Approximate values: calculated results with some random noise added.

Property: CBO (WTeSe relative to HfS2); system: WTeSe/HfS2 bilayer; approximate r2SCAN+rVV10 with HSE06 band edges value: about 1.12 eV.
For the CBO (HfSe2 relative to PbI2) for HfSe2/PbI2 bilayer, the approximate r2SCAN+rVV10 with HSE06 band edges value is -0.1 eV.
What does approximate r2SCAN+rVV10 with HSE06 band edges give for the CBO (WSTe relative to GaSe) of WSTe/GaSe bilayer? 0.59 eV.
The approximate r2SCAN+rVV10 with HSE06 band edges data give the CBO (GaS relative to ZrSSe) for GaS/ZrSSe bilayer as about 1.26 eV.
Method: approximate r2SCAN+rVV10 with HSE06 band edges; property: CBO (WSe2 relative to ZrNI); structure: WSe2/ZrNI bilayer; value: 0.6 eV.
What does approximate r2SCAN+rVV10 with HSE06 band edges give for the CBO (Bi2Se3 relative to PtSe2) of Bi2Se3 on PtSe2? -1.63 eV.
Checked the approximate r2SCAN+rVV10 with HSE06 band edges CBO (PtSeS relative to HfSeS) for PtSeS on HfSeS and got 0.4 eV.
If approximate r2SCAN+rVV10 with HSE06 band edges is used for SnS2/SbI3 bilayer, the resulting CBO (SnS2 relative to SbI3) is about -0.99 eV.
At the approximate r2SCAN+rVV10 with HSE06 band edges level, the CBO (InOCl relative to BN) for InOCl/BN bilayer is about -3.7 eV.
Estimated CBO (Mo0.75W0.25Se2 relative to MoSTe) for Mo0.75W0.25Se2/MoSTe bilayer (approximate r2SCAN+rVV10 with HSE06 band edges): about -0.37 eV.
Estimated CBO (InOBr relative to InSe) for InOBr/InSe bilayer (approximate r2SCAN+rVV10 with HSE06 band edges): 0.25 eV.
Approximate r2SCAN+rVV10 with HSE06 band edges puts the CBO (SiH relative to GaSe) for SiH/GaSe bilayer at about 0.60 eV.
The approximate r2SCAN+rVV10 with HSE06 band edges result for the CBO (Mo0.5W0.5S2 relative to PtTe2) of Mo0.5W0.5S2 on PtTe2 is about -0.20 eV.
The CBO (ZrNI relative to ZrNCl) obtained with approximate r2SCAN+rVV10 with HSE06 band edges for ZrNI/ZrNCl bilayer is about 0.3 eV.
Note on CF on WSe2: CBO (CF relative to WSe2) with approximate r2SCAN+rVV10 with HSE06 band edges is about -0.6 eV.
Checked the approximate r2SCAN+rVV10 with HSE06 band edges CBO (BiITe relative to WSeS) for BiITe/WSeS bilayer and got -0.90 eV.
The approximate r2SCAN+rVV10 with HSE06 band edges value of the CBO (BiOCl relative to GaS) for BiOCl/GaS bilayer is about -1.06 eV.
When arsenene on InSe is treated with approximate r2SCAN+rVV10 with HSE06 band edges, the CBO (arsenene relative to InSe) is about 0.1 eV.
